| formula | space group | system | functional | remark | result |
|---|---|---|---|---|---|
| Pt3Sn(111) on Sr-ended SrHfO3(101) (orthorhombic perovskite structure) | - | - | ML-r²SCAN+rVV10 with HSE06 band edges | - | Schottky barrier height for electrons 2.9 eV |
| K2CuVSe4 | Fddd | (115) surface | ML-DFT-r2SCAN | - | IP 4.5 eV |
| a-CaZrO3–InP interface | - | - | ML-r²SCAN with hybrid band edges | a learned potential made the glass; this method failed a lab check | conduction band discontinuity ΔEc (positive if higher in the insulator) 2.5 eV |
| Pd-doped Ir at 900 K | - | - | ML-DFT-r2SCAN | - | free energy of solute segregation to grain boundaries -0.3 eV |
| SiGe (Ge content 93.75%)/SiGe (Ge content 6.25%) heterojunction, coherently strained to (001)-oriented Si0.5Ge0.5 | - | - | ML-HSE06 + SOC | this method failed a lab check | valence band discontinuity ΔEv (positive if higher in the first layer) 0.7 eV |
| In0.4375Ga0.5625As/InP on GaAs(110) | - | - | ML-HSE06 + SOC | this method failed a lab check | conduction band discontinuity ΔEc (positive if higher in the second layer) 0.2 eV |
| β-AlGaO3/β-AlIn0.25Ga0.75O3 heterojunction, coherently strained to (−201)-oriented β-Sc2O3 | - | - | an ML model of a dielectric-dependent hybrid + SOC | this method failed a lab check | valence band discontinuity ΔEv (positive if higher in the first layer) -0.1 eV |
| amorphous S92Sc8 oxynitride with 36% N | - | - | ML-DFT-HSE06 | a learned potential made the glass | predicted band gap (tail states included) 3.9 eV |